Machine-learning estimates, not calculations

{"compound": "tetragonal Ta4N5(001) with a cubic YZn(110) overlayer", "method": "ML-estimated r2SCAN+rVV10", "interfacial work of separation [J/m^2]": 2.51}
{"compound": "Fm-3m CoSi2(110) on I4/mcm Co2B(211)", "method": "ML-estimated r2SCAN+rVV10", "interfacial work of separation [J/m^2]": 4.35}